Crystal; Symmetry; System; Method; Remark; (0/1+) CTL above the VBM [eV]
AuSiP; C2; H in an interstitial position (H_i); ML-r²SCAN with HSE06 band edges; further charges may be stable; 0.89
tetragonal dicopper sulfide; -; substitutional Mg impurity at the Cu site (Mg_Cu); ML-HSE06; further charges may be stable; 1.74
CuTh2Nb3O12; C2/c; H in an interstitial position (H_i); ML-HSE06; further charges may be stable; 1.74
Ag2CdGeTe3Se; Cm; H in an interstitial position (H_i); ML-HSE06; further charges may be stable; 0.62
Zn3MnTe4; P-43m; native Mn interstitial (Mn_i); ML-HSE06; further charges may be stable; 1.77
BaCa5Te6; C2/m; substitutional La impurity at the Ca site (La_Ca); ML-HSE06; further charges may be stable; 2.25
Mg2VN3; Cmc21; substitutional S impurity at the N site (S_N); ML-r²SCAN with HSE06 band edges; further charges may be stable; 2.21
Ca2YSbO6; P21/c; O vacancy (V_O); ML-HSE06; further charges may be stable; 2.91
MgZn2N2; P-3m1; Al on Zn's site; ML-DD-RSH-CAM; further charges may be stable; 1.67
CsWNSe2; Pbcm; native W interstitial (W_i); ML-r²SCAN with HSE06 band edges; further charges may be stable; 1.38
GeSi7; P-43m; Fe on Ge's site; ML-HSE06; further charges may be stable; 0.01
C8H8N2O2; Cm; O vacancy; ML-DD-RSH-CAM; further charges may be stable; 1.49